Machine-learning estimates for materials that may not exist (not simulated directly).

Calculations on amorphous Pd86Ba14 oxide with ML-r2SCAN with HSE06's shift (remark: a learned potential made the glass; this method failed a lab check) yield a predicted E$_{g}$ (Tauc) of 3.2 eV.
Calculations on CrSr/ZrO$_{2}$ with ML-r2SCAN meta-GGA (remark: a learned potential made the glass; this method failed a lab check) yield a Φ$_{m}$,eff of 3.6 eV.
With ML-r2SCAN+rVV10, we obtain for Cs$_{3}$H$_{6}$AuI$_{8}$ [I4mm] a hole effective mass of 1.2 m₀.
Calculations on Ca2Sb2O7 [Imma] with ML-r2SCAN meta-GGA yield an ε$_{inf}$ of 3.6.
Calculations on amorphous Ge25As23S25Mg27 with ML-r2SCAN+rVV10 (remark: a learned potential made the glass) yield a formation energy of -0.6 eV per atom.
With an ML model of a dielectric-dependent hybrid with spin–orbit coupling, we obtain for the junction between Sr$_{0.5}$Pb$_{0.5}$TiO$_{3}$ and AgTaO$_{3}$, strained to SrHf$_{0.5}$Ge$_{0.5}$O$_{3}$ (001) (remark: this method failed a lab check) an electron barrier from Sr$_{0.5}$Pb$_{0.5}$TiO$_{3}$ into AgTaO$_{3}$ of 0.2 eV.
Calculations on a (10$\bar{1}$1)-oriented surface of MgCO$_{3}$ [P$\bar{6}$2m] with ML-r2SCAN meta-GGA yield an E$_{vac}$ − E$_{VBM}$ of 6.8 eV.
With ML-r2SCAN+rVV10, we obtain for Si$_{0.86}$Ni$_{0.14}$ glass (mass density 2.202 g cm⁻³) (remark: a learned potential made the glass) an elastic modulus (E) of 109 GPa.
With ML-r2SCAN meta-GGA, we obtain for Ga$_{2}$AsSb(110) contacted by YSi an interface energy per unit area of -0.2 J m-2.
With ML-HSE06 with spin–orbit coupling, we obtain for the junction between ZnCdSe (6.25% Zn) and CdS, strained to Zn$_{0.5625}$Cd$_{0.4375}$Se (001) (remark: this method failed a lab check) an electron barrier from Zn$_{0.0625}$Cd$_{0.9375}$Se into CdS of 0.1 eV.
With ML-r2SCAN meta-GGA, we obtain for a (100)-oriented surface of Zn$_{2}$SiO$_{4}$ [Pnma] an E$_{vac}$ − E$_{VBM}$ of 6.8 eV.
With ML-r2SCAN+rVV10 with HSE06 band edges, we obtain for 1L HfS$_{2}$ in contact with Bi(01$\bar{1}$2) (remark: this method failed a lab check) a Φ$_{Bn}$ of 0.3 eV.